| crystal | space group | functional | absorptive part ε2 of the interband dielectric function averaged from 800 to 2500 nm |
|---|---|---|---|
| La6Sb3AsP2 | C2/m | ML-r2SCAN+rVV10 | 10 |
| Zn3MoPd2 | P4/mmm | ML-r²SCAN | 41 |
| Sr2PdPt2Si | Fmmm | ML-r²SCAN | 25 |
| Al3NiRh2 | P6_3/mmc | ML-r²SCAN | 32 |
| Cu2InAgBa | I-4m2 | ML-r²SCAN | 38 |
| Mg2Ta2ScSr | P-3m1 | ML-r²SCAN | 36 |
| U3Hg8F | R-3m | ML-r2SCAN+rVV10 | 44 |
| Mo5Ta3 | Immm | ML-r²SCAN | 37 |
| Ru4NiCuCo3Mn3Ti4 | I4/m | ML-r²SCAN | 39 |
| RhSn2GaNbMn4 | I-4m2 | ML-r²SCAN | 35 |
| Pt5Zn4 | I4/mmm | ML-r²SCAN | 38 |
| In2ScCa | P4/mmm | ML-r²SCAN | 23 |
| Ru6NbSc5 | Immm | ML-r²SCAN | 14 |
| BaInP | Pnma | ML-r2SCAN+rVV10 | 7 |
| AgAu3Al2 | C2/m | ML-r²SCAN | 51 |
| PtGe4 | P4/nbm | ML-r²SCAN | 58 |
| Ca2Pd3RuAl4 | P-4m2 | ML-r²SCAN | 45 |
| Th2Au2Hg | P4/mbm | ML-r²SCAN | 42 |
| GaCu2Sc2 | P4/mbm | ML-r²SCAN | 33 |
| RhNi3Sc2Si4 | P-4m2 | ML-r²SCAN | 26 |
| CCrRuIr | F-43m | ML-r²SCAN | 48 |
| NdZrN24 | R-3m | ML-r²SCAN | 2 |
| In3BMo3Pd6Rh2 | Pm | ML-r²SCAN | 47 |
| Li15Mg2Ba2 | R-3m | ML-r²SCAN | 31 |